Machine-learning estimates, not calculations

Task: estimate the ML-r2SCAN+rVV10 result for cubic LaRu₂(100) with a cubic ScPd₃(100) overlayer.
Answer: separation work 3.4 J/m^2

Q: What does ML-r2SCAN+rVV10 give for orthorhombic SrH₂(001) with a tetragonal Mn₃Ga(001) overlayer (remark: this method failed a lab check: work of separation)?
A: The separation work is 1.2 J/m^2.

Q: What does ML-r2SCAN+rVV10 give for hexagonal ScAl₃C₃(0001) with a monoclinic Sr₂Ru₃O₁₀(100) overlayer (remark: this method failed a lab check: work of separation)?
A: The separation work is 3.4 J/m^2.

Q: What does ML-r2SCAN+rVV10 give for Pm-3m FeNi3(100) on I4/mmm TiAl3(001)?
A: The separation work is 4.9 J/m^2.

Q: What does ML-r2SCAN+rVV10 give for hexagonal AlB₂(101̄2) with a bcc Nb(100) overlayer?
A: The separation work is 4.2 J/m^2.

Task: estimate the ML-r2SCAN+rVV10 result for cubic ZrRu(111) with a fcc Au(100) overlayer.
Answer: separation work 3.3 J/m^2

Q: What does ML-r2SCAN+rVV10 give for cubic RbH(110) with a cubic YSb(100) overlayer (remark: this method failed a lab check: work of separation)?
A: The separation work is 0.6 J/m^2.

Q: What does ML-r2SCAN+rVV10 give for an AgMg(110) coating on baddeleyite-structured ZrO₂(1̄11) (remark: this method failed a lab check: a work of adhesion's change between two substrates)?
A: The ideal work of separation (W_sep) is 0.8 J/m^2.

Task: estimate the ML-r2SCAN+rVV10 result for cubic TaIr₃(110) with a fcc Pt(111) overlayer.
Answer: separation work 5 J/m^2

Q: What does ML-r2SCAN+rVV10 give for cubic TiPtGe(110) with a cubic BaNbO₃(100) overlayer (remark: this method failed a lab check: work of separation)?
A: The separation work is 2.1 J/m^2.

Q: What does ML-r2SCAN+rVV10 give for α-SnWO₄(010) with a bcc Li(111) overlayer (remark: this method failed a lab check: work of separation)?
A: The separation work is 2.2 J/m^2.

Q: What does ML-r2SCAN+rVV10 give for spinel ZnRh₂O₄(110) with a tetragonal HgI₂(001) overlayer?
A: The separation work is 0.9 J/m^2.

Task: estimate the ML-r2SCAN+rVV10 result for fluorite-type PtIn₂(111) with a L12 VIr₃(111) overlayer.
Answer: separation work 2.6 J/m^2

Q: What does ML-r2SCAN+rVV10 give for a Rh(111) coating on Na₂O(110) (remark: this method failed a lab check: a work of adhesion's change between two substrates)?
A: The ideal work of separation (W_sep) is 1.4 J/m^2.

Task: estimate the ML-r2SCAN+rVV10 result for tetragonal Nb₅Se₄(100) with a D03 Fe₃Al(110) overlayer.
Answer: separation work 1.6 J/m^2

Q: What does ML-r2SCAN+rVV10 give for orthorhombic PbCl₂(100) with a cubic HfRu(100) overlayer (remark: this method failed a lab check: work of separation)?
A: The separation work is 1.7 J/m^2.